These calculated values have been blurred a little, so none is exact.

In the case of WSe2 on WSi2N4 (remark: this method failed a lab check: barrier for holes), the valence band step from WSe2 to WSi2N4 from approximate r2SCAN+rVV10 with HSE06 band edges is 0.0 eV.
With exchange and correlation described by approximate r2SCAN, the ε(2-/3-) − E_v for a complex of silicon on the hafnium site and tantalum on the hafnium site in monoclinic HfO2 (P2_1/c) (remark: some electrons of Si_Hf–Ta_Hf(-2) may be the host's own; some electrons of Si_Hf–Ta_Hf(-3) may be the host's own) is 4.89 eV.
Property: energy difference (As site in the 3rd atomic plane of In0.5Ga0.5As minus main interface site); system: P replacing As at the interface between In0.5Al0.5As and the In0.5Ga0.5As(001) substrate (at a coverage of 1.44 × 10¹⁴ atoms cm⁻²); approximate r2SCAN value: about 0.05 eV.
We consider F on O's site next to Si on Zr's site in monoclinic ZrO2 (P21/c), for which the approximate HSE06 metastable E_c − ε(1+/0) is about 0.8 eV.
For the 1L WSSe (S side down)/Mg(10-10) interface (remark: this method failed a lab check: a barrier's change between two contacts, against spectra), the n-type Schottky barrier expected from approximate r2SCAN+rVV10 with HSE06 band edges is 0.56 eV.
[approximate r2SCAN] The diffusivity activation energy E_A for aluminum-vacancy-assisted migration of aluminum-site tin in fcc Al is about 2.15 eV.
For a system consisting of diffusion of interstitial nickel in zinc-blende BN (+2 charge state, unpaired electrons: 2), the approximate r2SCAN 3D migration barrier is about 1.14 eV.
Our approximate r2SCAN+rVV10 with HSE06 band edges estimate of the conduction band step from Sr2Ta2O7 to Sb2S3 for a Sb2S3(100) (Pnma)/Sr2Ta2O7(010) (Cmcm) stack is -0.9 eV.
The approximate HSE06 prediction for the E_mig along [0 1 0] of diffusion of interstitial tantalum in β-Ga2O3 (+5 charge state) (remark: In r2SCAN a form with the displaced host atom further from the guest, or the host further rearranged, lies up to 0.3 eV below the lowest compact form; The r2SCAN search in 240 sites also met a path whose top is at only about 1.6 eV) is about 1.9 eV.
The approximate r2SCAN value of the binding energy for Ca(Hf)⁰ + W(Hf)²⁺ -> (Ca(Hf)-W(Hf))²⁺ (energy cost of separating the pair) for a complex of calcium on the hafnium site and tungsten on the hafnium site in m-HfO2 (remark: the host may rearrange around Ca_Hf–W_Hf(+2); the host may rearrange around Ca_Hf(0)) is 0.12 eV.
The approximate r2SCAN with HSE06 band edges number for the n-type Schottky barrier of the c-BN(110)–LaSn3 interface (remark: this method failed its lab check) is 2.34 eV.
The table lists the approximate HSE06 binding energy for Fermi level at the host's own trapped hole's level (energy cost of separating the pair) for a complex of fluorine on the oxygen site and yttrium on the lanthanum site in hexagonal La2O3 (P-3m1) as about 0.32 eV.
For a complex of sulfur on the oxygen site and zinc on the gallium site in beta-Ga2O3 (C2/m), the ε(1+/1-) − E_v at the approximate r2SCAN level of theory is 1.37 eV.
For reference, the approximate HSE06 binding energy for Ge(Si)⁰ + Ti(Si)¹⁻ -> (Ge(Si)-Ti(Si))¹⁻ (energy cost of separating the pair) for a complex of germanium on the silicon site and titanium on the silicon site in β-Si3N4 (P6_3/m) is about 0.27 eV.
Within the approximate HSE06 approximation, the binding energy for neutral defects (energy cost of separating the pair) for interstitial F next to interstitial F in α-quartz SiO2 (P3221) (remark: the host may rearrange around F_i–F_i(0); F_i can rearrange into a lower defect) takes the value 2.3 eV.
